Machine-learning estimates, not calculations

ML-predicted HSE06 run on α-quartz SiO2 in P3221, nearest-neighbour configuration of a single Lu atom replacing Si and one N atom in an interstitial position finished: charge-conserving binding energy for Lu_Si(-1) + N_i(0) → Lu_Si–N_i(-1) = 0.62 eV
surrogate HSE06 run on corundum (Al2O3), boron atom occupying an aluminum site paired with interstitial oxygen finished: stabilization energy of the pair in B_Al(+1) + O_i(+1) → B_Al–O_i(+2) = 1.25 eV